# Predictions of a model fitted to DFT (not first-principles results)

[ML-r2SCAN+D3] a-Si–Sb–Se (29 at.% Si, 16 at.% Sb and 55 at.% Se) (remark: a learned potential made the glass): formation energy per atom = -0.25 eV per atom
[ML-r2SCAN] amorphous silicon strontium aluminum oxide (Sr/(Si+Sr+Al) = 0.37, Al/(Si+Sr+Al) = 0.16) (remark: a learned potential made the glass): formation energy per atom = -3.15 eV per atom
[ML-r2SCAN+D3] a-Ge–As–Sb–Te (43 at.% Ge, 4 at.% As, 17 at.% Sb and 36 at.% Te) (remark: a learned potential made the glass): formation energy per atom = 0.06 eV per atom
[ML-r2SCAN+D3] a-Ge–As–Te–Se (45 at.% Ge, 15 at.% As, 27 at.% Te and 13 at.% Se) (remark: a learned potential made the glass): formation energy per atom = 0.04 eV per atom
[ML-r2SCAN] amorphous Al53Si47 oxynitride with 6% N (remark: a learned potential made the glass): formation energy per atom = -2.87 eV per atom
[ML-r2SCAN] amorphous silicon yttrium lanthanum oxide (Y/(Si+Y+La) = 0.3, La/(Si+Y+La) = 0.05) (remark: a learned potential made the glass): formation energy per atom = -3.22 eV per atom
[ML-r2SCAN] amorphous Al57As43 oxynitride with 26% N (remark: a learned potential made the glass): formation energy per atom = -2.16 eV per atom
[ML-r2SCAN+D3] a-Si–Se (55 at.% Si and 45 at.% Se) (remark: a learned potential made the glass): formation energy per atom = -0.27 eV per atom
[ML-r2SCAN+D3] a-Ga–Ge–S (32 at.% Ga, 20 at.% Ge and 48 at.% S) (remark: a learned potential made the glass): formation energy per atom = -0.46 eV per atom
[ML-r2SCAN] a-GeTiON (30.2 at.% Ge, 7.1 at.% Ti, 38.9 at.% O and 23.8 at.% N) (remark: a learned potential made the glass): formation energy per atom = -1.62 eV per atom
[ML-r2SCAN+D3] amorphous Ge32Si10Sb6Te23Se29 (remark: a learned potential made the glass): formation energy per atom = -0.07 eV per atom
[ML-r2SCAN] a-LaSiAlON (27.2 at.% La, 7.5 at.% Si, 4.7 at.% Al, 55.7 at.% O and 4.8 at.% N) (remark: a learned potential made the glass): formation energy per atom = -3.30 eV per atom
[ML-r2SCAN] amorphous Si82Y18 oxide (remark: a learned potential made the glass): formation energy per atom = -3.06 eV per atom
[ML-r2SCAN+D3] a-Ga–Ge–Te (13 at.% Ga, 10 at.% Ge and 77 at.% Te) (remark: a learned potential made the glass): formation energy per atom = -0.03 eV per atom
[ML-r2SCAN] amorphous Al51As33Sr16 oxynitride with 11% N (remark: a learned potential made the glass): formation energy per atom = -2.61 eV per atom
[ML-r2SCAN+D3] a-Ga–Sb–Se (19 at.% Ga, 24 at.% Sb and 57 at.% Se) (remark: a learned potential made the glass): formation energy per atom = -0.37 eV per atom
[ML-r2SCAN+D3] a-As–Sb–S (45 at.% As, 13 at.% Sb and 42 at.% S) (remark: a learned potential made the glass): formation energy per atom = -0.03 eV per atom
[ML-r2SCAN] a-SiAlTiON (32.7 at.% Si, 2.5 at.% Al, 1.1 at.% Ti, 48.4 at.% O and 15.3 at.% N) (remark: a learned potential made the glass): formation energy per atom = -2.40 eV per atom
[ML-r2SCAN+D3] a-Si–As–Te (39 at.% Si, 20 at.% As and 41 at.% Te) (remark: a learned potential made the glass): formation energy per atom = 0.03 eV per atom
[ML-r2SCAN] amorphous germanium strontium magnesium oxide (Sr/(Ge+Sr+Mg) = 0.29, Mg/(Ge+Sr+Mg) = 0.05) (remark: a learned potential made the glass): formation energy per atom = -2.43 eV per atom
[ML-r2SCAN+D3] a-Si–Sb–S (2 at.% Si, 7 at.% Sb and 91 at.% S) (remark: a learned potential made the glass): formation energy per atom = -0.01 eV per atom
[ML-r2SCAN+D3] amorphous As19Ga16Ge6Se59 (remark: a learned potential made the glass): formation energy per atom = -0.27 eV per atom
[ML-r2SCAN] a-SiLaAlON (27.2 at.% Si, 9.7 at.% La, 1.9 at.% Al, 39.8 at.% O and 21.4 at.% N) (remark: a learned potential made the glass): formation energy per atom = -2.44 eV per atom
[ML-r2SCAN] amorphous silicon yttrium magnesium titanium oxide (Y/(Si+Y+Mg+Ti) = 0.27, Mg/(Si+Y+Mg+Ti) = 0.12, Ti/(Si+Y+Mg+Ti) = 0.1) (remark: a learned potential made the glass): formation energy per atom = -3.20 eV per atom